Machine-learning estimates, not calculations

When a vacancy of As next to interstitial Na in zinc-blende GaAs is calculated with ML-HSE06, the binding energy for all-neutral constituents is 1.55 eV. When a single Si atom replacing O adjacent to the Ca-on-Hf substitution in monoclinic HfO2 (P21/c) is calculated with ML-estimated HSE06, the complex binding energy, Ca_Hf(-2) + Si_O(-2) → Ca_Hf–Si_O(-4) is -0.94 eV. When the In_Sn-P_O complex in alpha-SnO (P4/nmm) is calculated with ML-predicted HSE06, the charge-conserving binding energy for In_Sn(-1) + P_O(-1) + 2 h⁺ → In_Sn–P_O(0) is 0.49 eV. When Ca occupying one Mg site with an interstitial Mg atom as its nearest neighbour in rock-salt MgO is calculated with ML-estimated HSE06, the binding energy (positive if they attract) (Ca_Mg(0) + Mg_i(+2) → Ca_Mg–Mg_i(+2)) is 0.1 eV. When the nearest-neighbour pair of the Co interstitial and In occupying one Zn site in zinc-blende ZnS is calculated with ML-predicted HSE06, the pair binding energy at total charge +2 is -0.43 eV. When the Nb-on-Ti substitution in the first coordination shell of I on the O sublattice in rutile TiO2 is calculated with estimated HSE06, the binding energy (attraction positive) for I_O(+1) + Nb_Ti(0) → I_O–Nb_Ti(+1) is 0 eV. When P substituting for Ge paired with Te on the Ge site in germanium is calculated with ML-estimated HSE06, the binding energy (positive if they attract) (between neutral defects) is 0.33 eV. We ran estimated HSE06 on C on Si's site next to interstitial Cu in 4H-SiC and found that its binding energy for C_Si(0) + Cu_i(0) → C_Si–Cu_i(0) is 1.55 eV. When one N atom in an interstitial position as a nearest neighbour of a single H interstitial in 2H-WS2 (P63/mmc) is calculated with ML-estimated HSE06, the binding energy with pair and constituents neutral is 2.69 eV. When Zn on C's site next to interstitial F in C (Fd-3m) is calculated with ML-predicted HSE06, the energy gain upon Zn_C(+1) + F_i(-1) + h⁺ → Zn_C–F_i(+1) is 2.74 eV. When the Mn_Al-Fe_i pair in α-Al2O3 (R-3c) is calculated with surrogate HSE06, the binding energy for Mn_Al(+1) + Fe_i(+2) → Mn_Al–Fe_i(+3) is -0.16 eV. We ran ML-estimated HSE06 on the Ge_Si-Li_i complex in alpha-quartz SiO2 (P3221) and found that its binding energy (positive if they attract) (Ge_Si(0) + Li_i(+1) → Ge_Si–Li_i(+1)) is 0.02 eV. When the nearest-neighbour pair of P on the In sublattice and one Ni atom in place of a host In atom in zinc-blende InP is calculated with ML-predicted HSE06, the fixed-charge binding energy (q = 0) is 0.38 eV. When a nearest-neighbor pair of Si at a Ge site and I replacing an O atom in argutite (GeO2) is calculated with ML-predicted HSE06, the fixed-charge binding energy for I_O(+3) + Si_Ge(0) → I_O–Si_Ge(+3) is 0.21 eV. We ran ML-HSE06 on substitutional sodium on the calcium sublattice paired with zirconium at a calcium site in CaF2 (Fm-3m) and found that its equilibrium binding energy at the conduction band's bottom is -0.27 eV. When Ca on Zr's site next to In on Zr's site in monoclinic ZrO2 (P21/c) is calculated with ML-estimated HSE06, the binding energy (positive if they attract) (Ca_Zr(0) + In_Zr(0) → Ca_Zr–In_Zr(0)) is 0.82 eV. When a single B atom replacing Al immediately neighbouring Sn on the Al sublattice in rhombohedral LaAlO3 (R-3c) is calculated with estimated HSE06, the binding energy of the complex formed via B_Al(0) + Sn_Al(0) + e⁻ → B_Al–Sn_Al(-1) is 0.38 eV. We ran ML-HSE06 on the W_Sn-Sn_i complex in rutile SnO2 (P42/mnm) and found that its complex binding energy with E_F at the valence band's top is -2.54 eV. We ran estimated HSE on a defect pair of a Mg atom occupying a Mo lattice site and vanadium in an interstitial position in molybdenite (MoS$_{2}$) (P6$_{3}$/mmc) and found that its binding energy (energy cost of separating the pair) for neutral defects is 3.53 eV. We ran ML-estimated HSE06 on F on N's site next to O on N's site in bulk hexagonal BN and found that its E_B (neutral) is 1.39 eV. We ran ML-HSE06 on a single La atom replacing Hf immediately neighbouring the Br_O substitutional defect in HfZrO4 (Pc) (an ordered alloy) and found that its fixed-charge binding energy (q = 0) is 0.45 eV. When a tantalum atom occupying a gallium site paired with substitutional zinc on the gallium sublattice in hexagonal GaN is calculated with ML-estimated HSE06, the fixed-charge binding energy (q = +1) is 1.08 eV. When Lu on W's site next to a vacancy of Se in 2H-WSe2 is calculated with ML-HSE06, the binding energy of the complex formed via Lu_W(-1) + v_Se(0) → Lu_W–v_Se(-1) is 0.61 eV. When a complex of B in place of one Ga atom and Mo at a Ga site in beta-Ga2O3 is calculated with ML-estimated HSE06, the stabilization energy of the pair in B_Ga(0) + Mo_Ga(+1) → B_Ga–Mo_Ga(+1) is 0.22 eV. When P occupying one Si site immediately neighbouring one Sn atom in place of a host Si atom in HfSiO4 (I41/amd) is calculated with ML-estimated HSE06, the binding energy of the pair in charge state -3 is 0.18 eV. When Mg at a site normally held by Zn next to a single As atom replacing In in InGaZnO4 (P2/m) (an ordered alloy) is calculated with surrogate HSE06, the binding energy at E_F = the conduction band's bottom is 0.09 eV. We ran estimated HSE06 on Zn on the Si site beside In at a Si site in diamond cubic Si (Fd-3m) and found that its stabilization energy of the pair in In_Si(0) + Zn_Si(0) → In_Si–Zn_Si(0) is 1.47 eV. When the Ti_Si-V_O complex in Si2N2O (Cmc21) is calculated with ML-estimated HSE06, the binding energy (positive if they attract) (Ti_Si(-1) + v_O(-1) → Ti_Si–v_O(-2)) is 1.11 eV. We ran estimated HSE06 on the Cl_O-Li_i pair in wurtzite ZnO and found that its Fermi-level-dependent binding energy at the valence band's top is -0.43 eV. We ran ML-HSE06 on O substituting for Ge as a nearest neighbour of the V_Si defect in SiGe, ordered as zinc blende (the real alloy is random) and found that its binding energy with pair and constituents neutral is 2.78 eV. We ran ML-HSE06 on the B_Si-V_Si complex in β-Si3N4 and found that its pair binding energy at total charge -1 is 0.75 eV. When Cu on Y's site next to W on Y's site in bixbyite Y2O3 is calculated with estimated HSE06, the fixed-charge binding energy (q = 0) is 1.58 eV.